Estimates, from a fitted model

# ML-estimated zero-frequency dielectric constant; ML-estimated formation enthalpy [eV atom⁻¹]; ML-estimated melting temperature T_m [K]
LiEr2CdP3: 20.0, -1.15, 1656
Li2Te2O7: 12.3, -1.52, 1183
Ba0.17Sr0.83TiO3: 494, -3.46, 2086
Sb(BO2)3 (C2, #5): 7.5, -2.30, 716
YbBr2.4Cl0.6: 7.1, -2.16, 998
Sr3NiOsO6: 13.2, -2.30, 1737
BeAlGeO4(OH): 7.1, -2.52, 1520
BaSb2Te3O12: 12.7, -1.64, 1221
TeW0.02Mo1.98O6: 19.0, -1.70, 930
CaAl0.16Co0.92Si1.84Ge0.08O6: 8.4, -2.91, 1634
Na4BeAlSi4BrO12: 5.4, -2.90, 1505
PrSbO4: 15.1, -2.65, 1961
BaPr2Sb2N2O14: 10.4, -1.92, 1288
K2Be2Mn6Se15: 12.1, -0.73, 1085
HoFeSi2O7: 11.0, -3.03, 1698
CsC4O3F2H4Cl (P-1, #2): 4.36, -1.07, 417
Cs3In3As4O16: 8.7, -1.83, 1421
CuI2: 7.9, -0.23, 649
Ba5Nb4Bi4O21: 58, -2.59, 1548
Sr2EuNbSe6: 19.3, -1.67, 1441
SrS3O10: 7.5, -1.83, 623
LaSm3S6: 19.7, -2.38, 1927
FeNa(CrO4)2: 10.4, -1.76, 1003
Na2Se4Sb4O19: 10.1, -1.38, 1065